Within ML-r2SCAN with HSE06's shift, a-Al0.67B0.17Si0.16O1.05N0.35 (remark: a learned potential made the glass; this method failed a lab check) is found to have an estimated Tauc band gap of 5.3 eV.
a-Ge6As32Se62 (at.%) was studied in ML-r2SCAN with HSE06's shift (remark: a learned potential made the glass; this method failed a lab check), where its estimated Tauc band gap equals 1.6 eV.
a-Hf0.87Al0.13O0.87N0.71 was studied in ML-r2SCAN with HSE06's shift (remark: a learned potential made the glass; this method failed a lab check), where its estimated Tauc band gap equals 3.4 eV.
Within ML-r2SCAN with HSE06's shift, a-Ga7Sb24Te69 (at.%) (remark: a learned potential made the glass; this method failed a lab check) is found to have an estimated Tauc band gap of 0.6 eV.
Within ML-r2SCAN with HSE06's shift, a-Sr4Te29Se67 (at.%) (remark: a learned potential made the glass; this method failed a lab check) is found to have an estimated Tauc band gap of 0.9 eV.
a-(HfO2)0.725(Ta2O5)0.17(ZrO2)0.105 was studied in ML-r2SCAN with HSE06's shift (remark: a learned potential made the glass; this method failed a lab check), where its estimated Tauc band gap equals 4.9 eV.
Within ML-r2SCAN with HSE06's shift, a-(Ga2O3)0.38(Bi2O3)0.34(Ta2O5)0.28 (remark: a learned potential made the glass; this method failed a lab check) is found to have an estimated Tauc band gap of 4.1 eV.
amorphous Sb42Se40Ag18 was studied in ML-r2SCAN with HSE06's shift (remark: a learned potential made the glass; this method failed a lab check), where its estimated Tauc band gap equals 0.6 eV.
a-(SnO2)0.663(ZnO)0.218(MgO)0.083(B2O3)0.036 was studied in ML-r2SCAN with HSE06's shift (remark: a learned potential made the glass; this method failed a lab check), where its estimated Tauc band gap equals 2.4 eV.
Within ML-r2SCAN with HSE06's shift, a-Si18Te41Se11S30 (at.%) (remark: a learned potential made the glass; this method failed a lab check) is found to have an estimated Tauc band gap of 0.9 eV.
non-crystalline Al₂O₃-Ta₂O₅-La₂O₃ (17 mol% Ta₂O₅ and 10 mol% La₂O₃, balance Al₂O₃) was studied in ML-r2SCAN with HSE06's shift (remark: a learned potential made the glass; this method failed a lab check), where its estimated Tauc band gap equals 5.3 eV.
Within ML-r2SCAN with HSE06's shift, a-Si0.9Ca0.1O0.55N0.9 (remark: a learned potential made the glass; this method failed a lab check) is found to have an estimated Tauc band gap of 4.9 eV.